{"formula": "amorphous Zr0.69La0.11B0.2", "xc": "ML-DFT-r2SCAN", "remark": "a learned potential made the glass", "volumetric mass density [g cm⁻³]": 6.27}
{"formula": "uranium technetium nitride (U2TcN2)", "sg": "#139", "case": "(112) face", "xc": "ML-DFT-r2SCAN", "surface formation energy [J/m²]": 1.60}
{"formula": "cadmium tin selenide (CdSnSe2)", "sg": "#122", "case": "point defect V_{Se}", "xc": "ML-r2SCAN+rVV10 with HSE06 band edges", "remark": "further charges may be stable", "acceptor ionization energy (0/-) [eV]": 0.91}
{"formula": "Si0.09375Ge0.90625/ZnS0.3125Se0.625Te0.0625 on Si(001)", "xc": "ML-HSE06+SOC", "remark": "this method failed a lab check", "ΔEc (ZnS0.3125Se0.625Te0.0625 relative to Si0.09375Ge0.90625) [eV]": -0.01}
{"formula": "Gd5C2Br9", "sg": "P-1", "xc": "ML-DFT-r2SCAN", "ΔEf [eV atom⁻¹]": -1.78}
{"formula": "amorphous SiAlScOxNy (Si:Al:Sc = 65:29:6, O:N = 65:35)", "xc": "ML-DFT-r2SCAN", "remark": "a learned potential made the glass", "energy of formation per atom [eV atom⁻¹]": -2.28}
{"formula": "Pd (111) coating on Li3PO4 (110)", "xc": "ML-r2SCAN+rVV10 with HSE06 band edges", "Schottky barrier Φn [eV]": 5.18}
{"formula": "BaThBr6 in bilayer form", "xc": "ML-r2SCAN+rVV10", "remark": "this method failed a lab check", "W_sep [J/m²]": 0.374}